Task: estimate the ML-r2SCAN+rVV10 result for amorphous Zr-La-Al-O (cation ratio Zr:La:Al = 45:32:23) (remark: a learned potential made the glass).
Answer: ρ 5.34 g/cm3

Q: What does ML-r2SCAN meta-GGA give for amorphous iron-niobium-silicon-boron (68 at.% Fe, 13 at.% Nb, 10 at.% Si and 9 at.% B) (remark: a learned potential made the glass)?
A: The ρ is 7.38 g/cm3.

Task: estimate the ML-r2SCAN+rVV10 result for amorphous Al-Ta-O (cation ratio Al:Ta = 75:25) (remark: a learned potential made the glass).
Answer: ρ 4.89 g/cm3

Q: What does ML-r2SCAN+rVV10 give for amorphous Si81Fe19 oxynitride with 43% N (remark: a learned potential made the glass)?
A: The ρ is 3.03 g/cm3.

Q: What does ML-r2SCAN+rVV10 give for amorphous germanium-tellurium-selenium (42 at.% Ge, 27 at.% Te and 31 at.% Se) (remark: a learned potential made the glass)?
A: The ρ is 4.99 g/cm3.

Q: What does ML-r2SCAN+rVV10 give for amorphous germanium-silicon-tellurium-selenium (19 at.% Ge, 24 at.% Si, 46 at.% Te and 11 at.% Se) (remark: a learned potential made the glass)?
A: The ρ is 4.55 g/cm3.

Q: What does ML-r2SCAN+rVV10 give for amorphous Si28B4.5Ca4.5Al4.1O29.4N29.4 (remark: a learned potential made the glass)?
A: The ρ is 2.72 g/cm3.

Q: What does ML-r2SCAN+rVV10 give for amorphous Zr-doped Ga2O3 (22 cation % Zr) (remark: a learned potential made the glass)?
A: The ρ is 5.25 g/cm3.

Q: What does ML-r2SCAN+rVV10 give for amorphous P-Al-Si-O (cation ratio P:Al:Si = 71:18:11) (remark: a learned potential made the glass)?
A: The ρ is 2.44 g/cm3.

Q: What does ML-r2SCAN+rVV10 give for amorphous Si-B-Al-O (cation ratio Si:B:Al = 58:33:9) (remark: a learned potential made the glass)?
A: The ρ is 2.11 g/cm3.

Q: What does ML-r2SCAN meta-GGA give for amorphous Mo52N24Si17B7 (remark: a learned potential made the glass)?
A: The ρ is 7.71 g/cm3.

Task: estimate the ML-r2SCAN+rVV10 result for amorphous Al-Y-Zr-O (cation ratio Al:Y:Zr = 55:36:9) (remark: a learned potential made the glass).
Answer: ρ 4.21 g/cm3